Estimates, from a fitted model

ML-estimated volume per atom [Å^3]
Cu3TeSeO3: 14.78
BaErI4: 40.1
TlH3Se2O6: 13.58
Sr14Ge5O24: 15.13
Nd2Y3Al3O12: 12.52
ErBrO: 20.0
TiZn2OF6: 11.59
H6SeSO2F4: 10.98
Pr2Ta2O7Br2: 15.63
ZrSi4P2Br2Cl2O6: 21.7
Ca6Tl13Se2O12: 20.8
Ca7Ta6H4O24: 12.26
Ag5Sn3: 20.1
Eu5Ge3H: 26.4
Ba2AgIO6: 15.27
Cr2H24Re6Bi3N2O19: 11.10
Rh8Li20O19: 9.56
Na2B12S7.6P0.4I12O17: 22.6
ordered Zn0.5Mg0.5: 17.87
RbTeHOF4: 16.18
CdH29Ru12N2Cl6O2: 10.40
La2Mn2I: 27.5
H12InNO12Se2: 10.22
Ir3In3Ge2Cu: 17.45
Cs2Hg3Sn2S8: 29.4
SmH6Se2NO11: 11.48
Dy2Mo3P4: 17.03
K4Al2Pd2As8O27: 14.71
Li2Sb3P3O13: 13.43
Zn5VN5: 11.40
CuCr1.2Ti0.8Se4: 19.69
Co3C10ClS9: 19.94